Provenance: each value below was estimated by a machine-learned model emulating the named method, and none was calculated or measured. Some random noise has been added.

Turning to IrO2(100) (rutile structure) covered first with 5.9 atoms/nm² of O and then with CuPd(110) (remark: not checked against measurements), the ML-estimated r2SCAN work of separation (relaxed, with the impurity staying on whichever surface gives the lower energy) amounts to 1.7 J/m².
As for the first-neighbour pair formed by Sc on a host lattice site and Mn on the Si sublattice in silicon, the pair binding strength (energy by which the neutral pair lies below its separate neutral constituents) with ML-estimated HSE06 comes out at 1.9 eV.
Turning to an interface holding 6.8e14 atoms/cm² of P between Ta(110) and rock salt-type TiN(110) (remark: not checked against measurements), the ML-estimated r2SCAN relaxed separation work amounts to about 1.86 J/m2.
Within ML-estimated r2SCAN, the segregation energy (best interface site versus semiconductor bulk, negative values favour pile-up) for Sn at a site normally held by Si at the interface of FeB4 on Si(110) (remark: an idealized interface) comes to -0.17 eV.
The ML-estimated r2SCAN+rVV10 data give the relaxed work of separation for the Au(111)/TaSi2(11-21) (C40 structure) interface with 8.7 atoms/nm² of Cr (remark: this method has passed no lab check, and failed one on pairs that react) as about 3.46 J/m2.
The binding energy (drop in energy from two distant neutral defects to one neutral pair) that ML-estimated HSE06 assigns to the nearest-neighbour pair of Sb substituting for O and the S-on-O substitution in Ga2O3 (C2/m) is -0.5 eV.
